These calculated values have been blurred a little, so none is exact

Compound, Space group, System, Method, Remark, Result
diamond cubic Si, Fd-3m, Ga on Si's site next to interstitial Fe, approximate DFT-HSE06, -, pairing energy (energy cost of separating the pair) for (Ga(Si)-Fe(i))^{×} formed from Ga(Si)′ + Fe(i)^{•} 0.85 eV
4H-silicon carbide, -, arsenic–vacancy complex (As(Si)–V(C)), approximate DFT-HSE06, -, pairing energy (energy cost of separating the pair) for (As(Si)-V(C))′ formed from As(Si)^{•} + V(C)′′ 2.67 eV
monoclinic HfO2, P21/c, N on O's site next to N on O's site, approximate DFT-HSE06, N_O–N_O(+6) may not be converged, pairing energy (energy cost of separating the pair) for (N(O)-N(O))^{••••••} formed from N(O)^{••} + N(O)^{••••} 1.57 eV
aluminum nitride, -, carbon–zirconium complex (C(N)–Zr(Al)), approximate DFT-HSE06, -, pairing energy (energy cost of separating the pair) for (C(N)-Zr(Al))′ formed from C(N)′ + Zr(Al)^{×} -0.51 eV
monoclinic zirconium dioxide, #14, fluorine–nitrogen complex (F(O)–N(O)), approximate DFT-HSE06, -, pairing energy (energy cost of separating the pair) for (F(O)-N(O))^{×} formed from F(O)^{•} + N(O)′ 0.19 eV
wurtzite GaN, P63mc, Mg on Ga's site next to Zn on Ga's site, approximate DFT-HSE06, -, pairing energy (energy cost of separating the pair) for neutral pair from neutral constituents 0.68 eV
cubic diamond (carbon), -, oxygen–phosphorus complex (O(C)–P(C)), approximate DFT-HSE06, -, pairing energy (energy cost of separating the pair) for (O(C)-P(C))^{×} formed from O(C)′ + P(C)^{•} 2.67 eV
monoclinic gallium(III) oxide, -, beryllium–tin complex (Be(Ga)–Sn(Ga)), approximate DFT-HSE06, -, pairing energy (energy cost of separating the pair) for Fermi level in the middle of the gap 0.43 eV